crystal	space group	case	method	remark	result
Sn₂Hf₄InN₃	R3̄m, #166	-	ML-r²SCAN	-	estimated electronic band gap 0.00 eV
(101̄) MoCu₂O₅ surface	C2/m, #12	-	ML-r²SCAN	-	IP 6.66 eV
TaInO₂	Pna2₁, #33	-	ML-evGW0	-	estimated electronic band gap 0.55 eV
a-In₄₅Ge₈Sb₅Te₄₂ (at.%)	-	-	ML-r2SCAN+rVV10	a learned potential made the glass	tensile modulus 32.2 GPa
C₄H₄Br₂O₂	Pbca, #61	-	ML-HSE	-	estimated electronic band gap 4.30 eV
Lu₂OS₂	P2₁/c, #14	-	ML-r²SCAN	-	electronic part of the relative permittivity (ε_el) 5.80
MoNi₄Tc₂ReZn₆	P4₂/mmc, #131	-	ML-r²SCAN	-	formation energy from the elements -0.04 eV/atom
Mg₂CaP₂	Cmmm, #65	Mg_Ca, at the allowed chemical potentials that minimize its formation energy	ML-r2SCAN+rVV10 with HSE06 band edges	further charges may be stable	formation energy (E_F = E_g/2) 0.50 eV
C₃H₇N₃O₃S	P2₁/c, #14	-	ML-r2SCAN+rVV10	-	estimated electronic band gap 4.67 eV
AuLi₂Na₂RbO₅	P1̄, #2	V_O	ML-HSE	further charges may be stable	(0/+) defect level above the top of the valence band 0.99 eV
LuNiP	P-6m2	(10-11) surface	ML-RPBE	-	ΔE_O (RPBE) -1.61 eV
Pd₅La₁₂S	Immm, #71	-	ML-r²SCAN	-	plasma energy 1.74 eV